Predictions of a model fitted to DFT for known or invented materials

[ML-r2SCAN with HSE06 band edges] Ti₅Ge₃ on c-BN (001) (remark: this method failed a lab check): n-type SBH = 3.20 eV
[ML-r2SCAN with HSE06 band edges] YIr on diamond (111) (remark: this method failed a lab check): n-type SBH = 4.18 eV
[ML-r2SCAN with HSE06 band edges] Ti₂AlN on zinc oxide (101̄0) (remark: this method failed a lab check): n-type SBH = -0.28 eV
[ML-r2SCAN with HSE06 band edges] ScZn on germanium (001) (remark: this method failed a lab check): n-type SBH = 0.28 eV
[ML-r2SCAN with HSE06 band edges] Pt₃Sn on zinc oxide (0001̄) (remark: this method failed a lab check): n-type SBH = 0.23 eV
[ML-r2SCAN with HSE06 band edges] zinc on zinc oxide (101̄0) (remark: this method failed a lab check): n-type SBH = -0.06 eV
[ML-r2SCAN with HSE06 band edges] YIn₃ on 6H-SiC (0001) (remark: this method failed a lab check): n-type SBH = 0.99 eV
[ML-r2SCAN with HSE06 band edges] Hf5Sn3 on GaP(001) (remark: this method failed a lab check): n-type SBH = 1.09 eV
[ML-r2SCAN with HSE06 band edges] platinum dialuminide on AlGaN₂ (101̄0) (remark: this method failed a lab check): n-type SBH = 1.92 eV
[ML-r2SCAN with HSE06 band edges] Nb4N5 on AlGaAs2(001) (remark: this method failed a lab check): n-type SBH = 1.10 eV
[ML-r2SCAN with HSE06 band edges] VB on InGaP2(110) (remark: this method failed a lab check): n-type SBH = 0.75 eV
[ML-r2SCAN with HSE06 band edges] pentatungsten trisilicide on silicon (110) (remark: this method failed a lab check): n-type SBH = 0.54 eV
[ML-r2SCAN with HSE06 band edges] TaIr₃ on AlGaN₂ (0001) (remark: this method failed a lab check): n-type SBH = 2.32 eV
[ML-r2SCAN with HSE06 band edges] La₃In on β-Ga₂O₃ (010) (remark: this method failed a lab check): n-type SBH = 0.07 eV
[ML-r2SCAN with HSE06 band edges] trinickel boride on germanium (111) (remark: this method failed a lab check): n-type SBH = 0.62 eV
[ML-r2SCAN with HSE06 band edges] Nb₃Au₂ on zinc oxide (0001̄) (remark: this method failed a lab check): n-type SBH = 0.29 eV
[ML-r2SCAN with HSE06 band edges] titanium trialuminide on silicon (001), with Bi segregation (remark: this method failed a lab check): n-type SBH = 0.27 eV
[ML-r2SCAN with HSE06 band edges] LaPd₅ on Cd₂SeTe (001) (remark: this method failed a lab check): n-type SBH = -0.15 eV
[ML-r2SCAN with HSE06 band edges] titanium monosulfide on 4H-SiC (0001) (remark: this method failed a lab check): n-type SBH = 0.63 eV
[ML-r2SCAN with HSE06 band edges] RhBi2 on Ge(110) (remark: this method failed a lab check): n-type SBH = 0.63 eV
[ML-r2SCAN with HSE06 band edges] niobium-germanium on zinc oxide (0001) (remark: this method failed a lab check): n-type SBH = -0.58 eV
[ML-r2SCAN with HSE06 band edges] V₃Pt on F-terminated diamond (110) (remark: this method failed a lab check): n-type SBH = 0.71 eV
[ML-r2SCAN with HSE06 band edges] Mo₃Ga on SiGe (001) (remark: this method failed a lab check): n-type SBH = 0.63 eV
[ML-r2SCAN with HSE06 band edges] BeAu on CdZnTe₂ (001) (remark: this method failed a lab check): n-type SBH = 0.68 eV